Predictions of a model fitted to DFT for known or invented materials.

With an ML model of the study of adsorption in HSE06 (starting from r2SCAN's structures), we obtain for the (0001) face of RuPt₃ [R3̄m] a ΔE_H* (HSE06) of -0.5 eV.
Calculations on the (110) face of SrLaFeO₄ [I4mm] with an ML model of the study of adsorption in HSE06 (starting from r2SCAN's structures) yield an OH adsorption energy (HSE06) of 0.3 eV.
With ML-RPBE, we obtain for the (100) face of CdSiSb₂ [I4̄2d] an adsorption energy of CH₃ calculated with the RPBE functional of 0.7 eV.
Calculations on the (130) face of GaZr₆Zn₄ [Cmcm] with ML-RPBE yield an oxygen adsorption energy calculated with the RPBE functional of -3.0 eV.
Calculations on the (010) face of Cu₂FeAlO₅ [Pna2₁] with ML-RPBE yield a hydrogen adsorption energy calculated with the RPBE functional of -1.1 eV.
Calculations on the (001) face of Ca₂AgSn₂Te₂Pd₃ [P4mm] with ML-RPBE yield an adsorption energy of OH calculated with the RPBE functional of -0.3 eV.
Calculations on the (101̄1) face of Fe₃Ga₂Sn [P6/mmm] with ML-RPBE yield an adsorption energy of OH calculated with the RPBE functional of -0.4 eV.
Calculations on the (114) surface of Mn11Pd21 [Pmmm] with ML-RPBE yield an adsorption energy of OH calculated with the RPBE functional of -0.3 eV.
Calculations on the (100) face of CaYPd₄ [F4̄3m] with ML-r²SCAN yield a DFT-r2SCAN adsorption energy of atomic hydrogen of -0.7 eV.
With ML-r²SCAN, we obtain for the (11̄1) face of Ru₂O₃(SO₄) [P1̄] a DFT-r2SCAN adsorption energy of atomic hydrogen of -1.2 eV.
With ML-RPBE, we obtain for the (112̄2) face of Al₂V₂Ni₆As₂N₃ [P3̄1m] an oxygen adsorption energy calculated with the RPBE functional of -0.6 eV.
Calculations on the (122̄) face of Ti₂Al₃Zn₁₂CuPt₆ [P2] with ML-RPBE yield an oxygen adsorption energy calculated with the RPBE functional of -1.5 eV.
With an ML model of the study of adsorption in HSE06+D4 (starting from r2SCAN's structures), we obtain for the (001) face of SiTeSe [P2₁/m] a HSE06-D4 Ead of O of 1.3 eV.
Calculations on the (100) face of Sc₂MoN [P1̄] with an ML model of the study of adsorption in HSE06 (starting from r2SCAN's structures) yield a ΔE_H* (HSE06) of -1.2 eV.
Calculations on the (100) face of CoZnB [Pnma] with ML-r²SCAN yield a DFT-r2SCAN adsorption energy of atomic oxygen of -0.2 eV.
With ML-RPBE, we obtain for the (110) face of Ni₃O₂F₂ [P2₁/c] an oxygen adsorption energy calculated with the RPBE functional of 2.4 eV.
With ML-r²SCAN, we obtain for the (112̄1) face of Ni₆BSb₂ [P6̄] a H₂O adsorption energy (r2SCAN) of -0.5 eV.
With an ML model of the study of adsorption in HSE06 (starting from r2SCAN's structures), we obtain for the (001) face of SrSc₄N₅ [I4/m] a H₂O adsorption energy (HSE06) of -0.9 eV.
With ML-RPBE, we obtain for the (001) face of MgRh₂Ga [P4/mmm] an oxygen adsorption energy calculated with the RPBE functional of 0.1 eV.
Calculations on the (041) face of Cs₂NaBP₂ [C2/m] with ML-RPBE yield a hydrogen adsorption energy calculated with the RPBE functional of 0.6 eV.
Calculations on the (110) surface of Mg4Ti9Si4Ge [Amm2] with ML-RPBE yield a nitrogen adsorption energy calculated with the RPBE functional of -2.3 eV.
Calculations on the (101) face of HoO₂In₃ [Pbcm] with ML-RPBE yield an adsorption energy of OH calculated with the RPBE functional of -0.8 eV.
Calculations on the (01-1) surface of Gd4FeHf2O12 [P-1] with an ML model of the study of adsorption in HSE06 (starting from r2SCAN's structures) yield a ΔE_H* (HSE06) of -2.1 eV.
Calculations on the (001) surface of Cr2NiSb3 [P-4m2] with ML-r²SCAN yield a DFT-r2SCAN adsorption energy of atomic hydrogen of -0.1 eV.